{"formula": "amorphous Sc0.6Y0.4O1.5/monolayer MoS2 stack", "xc": "ML-r2SCAN with hybrid band edges", "remark": "a learned potential made the glass; this method failed a lab check", "Ec(Sc0.6Y0.4O1.5) - Ec(MoS2) [eV]": 3.25}
{"formula": "amorphous Nb0.7Si0.3O2.35/monolayer MoS2 stack", "xc": "ML-r2SCAN with hybrid band edges", "remark": "a learned potential made the glass; this method failed a lab check", "Ec(Nb0.7Si0.3O2.35) - Ec(MoS2) [eV]": 0.55}
{"formula": "amorphous B0.5Si0.5O1.29N0.14/monolayer WSe2 stack", "xc": "ML-r2SCAN with hybrid band edges", "remark": "a learned potential made the glass; this method failed a lab check", "Ec(B0.5Si0.5O1.29N0.14) - Ec(WSe2) [eV]": 2.53}
{"formula": "amorphous Ta0.7La0.3O1.6N0.4/GaN stack", "xc": "ML-r2SCAN with hybrid band edges", "remark": "a learned potential made the glass; this method failed a lab check", "Ec(Ta0.7La0.3O1.6N0.4) - Ec(GaN) [eV]": 1.07}
{"formula": "amorphous Zr0.6Sc0.4O1.8/Si stack", "xc": "ML-r2SCAN with hybrid band edges, after melting in r2SCAN", "remark": "this method failed a lab check", "Ec(Zr0.6Sc0.4O1.8) - Ec(Si) [eV]": 1.26}
{"formula": "amorphous SiN1.04O0.44/GaAs stack", "xc": "ML-r2SCAN with hybrid band edges", "remark": "a learned potential made the glass; this method failed a lab check", "Ec(Si1O0.44N1.04) - Ec(GaAs) [eV]": 2.65}
{"formula": "amorphous P2Si2O9 on monolayer WS2", "xc": "ML-r2SCAN with hybrid band edges", "remark": "a learned potential made the glass; this method failed a lab check", "Ec(P2Si2O9) - Ec(WS2) [eV]": 2.57}
{"formula": "amorphous Ti0.3Zr0.7O2/SiGe stack", "xc": "ML-r2SCAN with hybrid band edges", "remark": "a learned potential made the glass; this method failed a lab check", "Ec(Zr0.7Ti0.3O2) - Ec(SiGe) [eV]": 1.06}
{"formula": "amorphous PTaO5 on Ge", "xc": "ML-r2SCAN with hybrid band edges", "remark": "a learned potential made the glass; this method failed a lab check", "Ec(PTaO5) - Ec(Ge) [eV]": 2.06}
{"formula": "amorphous Y0.6Nb0.4O1.9/GaN stack", "xc": "ML-r2SCAN with hybrid band edges", "remark": "a learned potential made the glass; this method failed a lab check", "Ec(Y0.6Nb0.4O1.9) - Ec(GaN) [eV]": 1.15}
{"formula": "amorphous Gd0.9Sn0.1O1.55/Ga2AsP stack", "xc": "ML-r2SCAN with hybrid band edges", "remark": "a learned potential made the glass; this method failed a lab check", "Ec(Gd0.9Sn0.1O1.55) - Ec(Ga2AsP) [eV]": 0.97}
{"formula": "amorphous Ti0.8Ho0.2O1.9 on monolayer MoSe2", "xc": "ML-r2SCAN with hybrid band edges", "remark": "a learned potential made the glass; this method failed a lab check; 4f levels left out", "Ec(Ti0.8Ho0.2O1.9) - Ec(MoSe2) [eV]": 0.47}
{"formula": "amorphous GeO2/GaN stack", "xc": "ML-r2SCAN with hybrid band edges", "remark": "a learned potential made the glass; this method failed a lab check", "Ec(GeO2) - Ec(GaN) [eV]": 0.94}
{"formula": "amorphous MgGeO2/GaN stack", "xc": "ML-r2SCAN with hybrid band edges", "remark": "a learned potential made the glass; this method failed a lab check", "Ec(MgGeO2) - Ec(GaN) [eV]": 0.91}
{"formula": "amorphous Al2Mg2Te5 on 4H-SiC", "xc": "ML-r2SCAN with hybrid band edges", "remark": "a learned potential made the glass; this method failed a lab check", "Ec(Al2Mg2Te5) - Ec(4H-SiC) [eV]": 0.75}
{"formula": "amorphous Si0.8Ta0.2O2.1/monolayer MoS2 stack", "xc": "ML-r2SCAN with hybrid band edges", "remark": "a learned potential made the glass; this method failed a lab check", "Ec(Si0.8Ta0.2O2.1) - Ec(MoS2) [eV]": 2.20}
{"formula": "amorphous PScO4 on monolayer MoS2", "xc": "ML-r2SCAN with hybrid band edges", "remark": "a learned potential made the glass; this method failed a lab check", "Ec(PScO4) - Ec(MoS2) [eV]": 2.77}
{"formula": "amorphous TaN0.24O2.14/3C-SiC stack", "xc": "ML-r2SCAN with hybrid band edges", "remark": "a learned potential made the glass; this method failed a lab check", "Ec(Ta1O2.14N0.24) - Ec(3C-SiC) [eV]": 1.12}
{"formula": "amorphous Al0.6Si0.4O1.7 on InGaSb2", "xc": "ML-r2SCAN with hybrid band edges, after melting in r2SCAN", "remark": "this method failed a lab check", "Ec(Al0.6Si0.4O1.7) - Ec(InGaSb2) [eV]": 3.83}
{"formula": "amorphous Sc0.6Si0.4O1.7/GaN stack", "xc": "ML-r2SCAN with hybrid band edges", "remark": "a learned potential made the glass; this method failed a lab check", "Ec(Sc0.6Si0.4O1.7) - Ec(GaN) [eV]": 2.78}
{"formula": "amorphous Al0.5Er0.5O1.09N0.27 on monolayer MoS2", "xc": "ML-r2SCAN with hybrid band edges", "remark": "a learned potential made the glass; this method failed a lab check; 4f levels left out", "Ec(Al0.5Er0.5O1.09N0.27) - Ec(MoS2) [eV]": 2.75}
{"formula": "amorphous InYO3/GaN stack", "xc": "ML-r2SCAN with hybrid band edges", "remark": "a learned potential made the glass; this method failed a lab check", "Ec(InYO3) - Ec(GaN) [eV]": -0.57}
{"formula": "amorphous Lu0.5Y0.5O1.09N0.27/4H-SiC stack", "xc": "ML-r2SCAN with hybrid band edges", "remark": "a learned potential made the glass; this method failed a lab check", "Ec(Lu0.5Y0.5O1.09N0.27) - Ec(4H-SiC) [eV]": -0.15}
{"formula": "amorphous Nd2O3/Si stack", "xc": "ML-r2SCAN with hybrid band edges", "remark": "a learned potential made the glass; this method failed a lab check; 4f levels left out", "Ec(Nd2O3) - Ec(Si) [eV]": 1.56}
{"formula": "amorphous Ta0.7Ti0.3O2.35/monolayer WS2 stack", "xc": "ML-r2SCAN with hybrid band edges", "remark": "a learned potential made the glass; this method failed a lab check", "Ec(Ta0.7Ti0.3O2.35) - Ec(WS2) [eV]": 0.45}
{"formula": "amorphous ZnN0.1O0.86/Si stack", "xc": "ML-r2SCAN with hybrid band edges", "remark": "a learned potential made the glass; this method failed a lab check", "Ec(Zn1O0.86N0.1) - Ec(Si) [eV]": -0.90}
{"formula": "amorphous Ta2Ti2O9/Si stack", "xc": "ML-r2SCAN with hybrid band edges", "remark": "a learned potential made the glass; this method failed a lab check", "Ec(Ta2Ti2O9) - Ec(Si) [eV]": 0.33}
{"formula": "amorphous Nb0.8P0.2O2.5/GaN stack", "xc": "ML-r2SCAN with hybrid band edges", "remark": "a learned potential made the glass; this method failed a lab check", "Ec(Nb0.8P0.2O2.5) - Ec(GaN) [eV]": 0.96}
{"formula": "amorphous Si0.8Nb0.2O2.1/Ge stack", "xc": "ML-r2SCAN with hybrid band edges", "remark": "a learned potential made the glass; this method failed a lab check", "Ec(Si0.8Nb0.2O2.1) - Ec(Ge) [eV]": 2.68}
{"formula": "amorphous Sc0.8Ba0.2O1.4/monolayer WSe2 stack", "xc": "ML-r2SCAN with hybrid band edges", "remark": "a learned potential made the glass; this method failed a lab check", "Ec(Sc0.8Ba0.2O1.4) - Ec(WSe2) [eV]": 2.67}
{"formula": "amorphous Zr0.3Hf0.7O2/SiGe3 stack", "xc": "ML-r2SCAN with hybrid band edges", "remark": "a learned potential made the glass; this method failed a lab check", "Ec(Hf0.7Zr0.3O2) - Ec(SiGe3) [eV]": 2.16}
{"formula": "amorphous Mg0.9Ge0.1O1.1/GaN stack", "xc": "ML-r2SCAN with hybrid band edges", "remark": "a learned potential made the glass; this method failed a lab check", "Ec(Mg0.9Ge0.1O1.1) - Ec(GaN) [eV]": 0.95}